Surrogate-model predictions

ML-estimated r²SCAN+rVV10 predicts that cubic HfO2 (110)/cubic MgSe2 (110) has an ideal work of separation (W_sep) of 1.34 J/m^2.
ML-estimated r²SCAN+rVV10 predicts that tetragonal CuAl2 (101)/monoclinic As2Te3 (001) (remark: this method failed a lab check: work of separation) has an ideal work of separation (W_sep) of 0.95 J/m^2.
ML-estimated r²SCAN+rVV10 gives I4/mmm TiGa3(001) on I4/mmm Dy2O2Te(103) (remark: this method failed a lab check: work of separation) an ideal work of separation (W_sep) of 1.3 J/m^2.
ML-estimated r²SCAN+rVV10 predicts that trigonal Sb2Te (0001)/hexagonal TaSi2 (0001) has an ideal work of separation (W_sep) of 1.12 J/m^2.
ML-estimated r²SCAN+rVV10 gives cubic Yb (100)/cubic Be2C (111) (remark: this method failed a lab check: work of separation) an ideal work of separation (W_sep) of 0.89 J/m^2.
ML-estimated r²SCAN+rVV10 gives tetragonal MnIr (110)/hexagonal Hf (0001) an ideal work of separation (W_sep) of 4.88 J/m^2.
ML-estimated r²SCAN+rVV10 gives hexagonal Ho (0001)/hexagonal LaZn5 (0001) an ideal work of separation (W_sep) of 2.91 J/m^2.
ML-estimated r²SCAN+rVV10 predicts that cubic LiGa (111)/cubic Li (111) has an ideal work of separation (W_sep) of 1.13 J/m^2.
ML-estimated r²SCAN+rVV10 predicts that Rh (001) on a MoSi2 (001) (molybdenum disilicide type) substrate (remark: this method has passed no lab check, and failed one on pairs that react) has a separation work of 5.53 J/m^2.
ML-estimated r²SCAN+rVV10 gives I4/mmm In(110) on P21/m PbTi3O7(001) (remark: this method failed a lab check: work of separation) an ideal work of separation (W_sep) of 0.6 J/m^2.
ML-estimated r²SCAN+rVV10 gives Pt (111) on a HfC (110) (rock salt type) substrate (remark: this method has passed no lab check, and failed one on pairs that react) a separation work of 5.06 J/m^2.
ML-estimated r²SCAN+rVV10 predicts that cubic Co2MnGa (110)/rhombohedral CaSnO3 (01-12) (remark: this method failed a lab check: work of separation) has an ideal work of separation (W_sep) of 1.83 J/m^2.
ML-estimated r²SCAN+rVV10 gives orthorhombic PdSe2 (001)/tetragonal CuInS2 (101) an ideal work of separation (W_sep) of 0.36 J/m^2.
ML-estimated r²SCAN+rVV10 predicts that hexagonal CrSb (10-10)/orthorhombic Co2Si (101) has an ideal work of separation (W_sep) of 2.8 J/m^2.
ML-estimated r²SCAN+rVV10 gives tetragonal GdVO4 (100)/hexagonal GaS (0001) an ideal work of separation (W_sep) of 0.33 J/m^2.
ML-estimated r²SCAN+rVV10 gives hexagonal CuS (0001)/tetragonal Mn3Ga (001) an ideal work of separation (W_sep) of 3.24 J/m^2.
ML-estimated r²SCAN+rVV10 gives hexagonal WC (10-10)/orthorhombic LaRh (001) an ideal work of separation (W_sep) of 3.37 J/m^2.
ML-estimated r²SCAN+rVV10 gives tetragonal CuAl2 (211)/hexagonal K3P (10-10) (remark: this method failed a lab check: work of separation) an ideal work of separation (W_sep) of 0.89 J/m^2.
ML-estimated r²SCAN+rVV10 predicts that tetragonal V3S (101)/hexagonal ZrNi3 (0001) has an ideal work of separation (W_sep) of 3.62 J/m^2.
ML-estimated r²SCAN+rVV10 predicts that cubic Li (100)/rhombohedral NaLuS2 (10-14) (remark: this method failed a lab check: work of separation) has an ideal work of separation (W_sep) of 0.68 J/m^2.
ML-estimated r²SCAN+rVV10 gives cubic Cu (111)/orthorhombic AlGaN2 (100) [wurtzite (11-20)] (remark: this method failed a lab check: work of separation) an ideal work of separation (W_sep) of 1.79 J/m^2.
ML-estimated r²SCAN+rVV10 gives tetragonal Ti5Te4 (100)/orthorhombic Ca2GeO4 (010) (remark: this method failed a lab check: work of separation) an ideal work of separation (W_sep) of 0.74 J/m^2.
ML-estimated r²SCAN+rVV10 predicts that tetragonal Ta2Se (001)/cubic ScNi2 (111) has an ideal work of separation (W_sep) of 1.37 J/m^2.
ML-estimated r²SCAN+rVV10 predicts that cubic GeTe (100)/orthorhombic CaCl2 (100) has an ideal work of separation (W_sep) of 0.26 J/m^2.